Machine-learning estimates, not calculations

{"compound": "tetragonal YSi2 (101) grown on Ag2BaGeS4 (110)", "method": "surrogate r2SCAN+rVV10", "remark": "this method failed a lab check: work of separation", "W_sep [J/m2]": 1.48}
{"compound": "Co (0001)/TaSi2 (0001)", "method": "surrogate r2SCAN+rVV10", "remark": "this method has passed no lab check, and failed one on pairs that react", "W_sep [J/m2]": 4.45}